Rough figures, taken from calculations and perturbed at random.

The approximate r²SCAN+rVV10 with HSE06 band edges data give the VBM of MoTeS relative to CdBr2 for a CdBr2/MoTeS van der Waals heterostructure (remark: this method failed a lab check: barrier for holes) as about 1.8 eV.
Evaluating the VBM of YOBr relative to AlOCl for an AlOCl/YOBr van der Waals heterostructure (remark: this method failed a lab check: barrier for holes) with approximate r²SCAN+rVV10 with HSE06 band edges gives 1.02 eV.
In approximate r²SCAN+rVV10 with HSE06 band edges, the VBM of MgAl2S4 relative to phosphorene associated with phosphorene on MgAl2S4 (remark: this method failed a lab check: barrier for holes) is -0.86 eV.
We report the approximate r²SCAN+rVV10 with HSE06 band edges VBM of Mo0.5W0.5S2 relative to PtSeTe for a PtSeTe/Mo0.5W0.5S2 van der Waals heterostructure (remark: this method failed a lab check: barrier for holes) as -1.7 eV.
The approximate r²SCAN+rVV10 with HSE06 band edges result for the VBM of MoSSe relative to MoSi2N4 of a MoSi2N4/MoSSe van der Waals heterostructure (remark: this method failed a lab check: barrier for holes) is about 0.37 eV.
Property: VBM of PtSSe relative to WTe2; system: a WTe2/PtSSe van der Waals heterostructure (remark: this method failed a lab check: barrier for holes); approximate r²SCAN+rVV10 with HSE06 band edges value: -1.36 eV.
Modelling In2Se3-tet on ZrS3 (remark: this method failed a lab check: barrier for holes) with approximate r²SCAN+rVV10 with HSE06 band edges, one finds that the VBM of ZrS3 relative to In2Se3-tet is -0.94 eV.
Within approximate r²SCAN+rVV10 with HSE06 band edges, the VBM of ZrSSe relative to ZrS2 for a ZrS2/ZrSSe van der Waals heterostructure (remark: this method failed a lab check: barrier for holes) comes to about 0.72 eV.
If you need the VBM of GaS relative to Mo0.5W0.5Se2 for a Mo0.5W0.5Se2/GaS van der Waals heterostructure (remark: this method failed a lab check: barrier for holes), approximate r²SCAN+rVV10 with HSE06 band edges gives -1.66 eV.
For a PbBi2Te4/SnS2 van der Waals heterostructure (remark: this method failed a lab check: barrier for holes), the VBM of SnS2 relative to PbBi2Te4 expected from approximate r²SCAN+rVV10 with HSE06 band edges is -1.8 eV.
The approximate r²SCAN+rVV10 with HSE06 band edges number for the VBM of PbI2 relative to WSe2 of a WSe2/PbI2 van der Waals heterostructure (remark: this method failed a lab check: barrier for holes) is about -1.45 eV.
Within approximate r²SCAN+rVV10 with HSE06 band edges, the VBM of GaS relative to PtTe2 for a PtTe2/GaS van der Waals heterostructure (remark: this method failed a lab check: barrier for holes) comes to about -2.0 eV.
The approximate r²SCAN+rVV10 with HSE06 band edges result for the VBM of ZrNCl relative to HfS2 of a HfS2/ZrNCl van der Waals heterostructure (remark: this method failed a lab check: barrier for holes) is -0.86 eV.
The VBM of MoSi2N4 relative to SnSe that approximate r²SCAN+rVV10 with HSE06 band edges assigns to SnSe on MoSi2N4 (remark: this method failed a lab check: barrier for holes) is about -1.3 eV.
Within the approximate r²SCAN+rVV10 with HSE06 band edges approximation, the VBM of arsenene relative to WTeS for a WTeS/arsenene van der Waals heterostructure (remark: this method failed a lab check: barrier for holes) takes the value about 0.30 eV.
When Bi2Te2S on GeBi2Te4 (remark: this method failed a lab check: barrier for holes) is treated with approximate r²SCAN+rVV10 with HSE06 band edges, the VBM of GeBi2Te4 relative to Bi2Te2S is 0.4 eV.
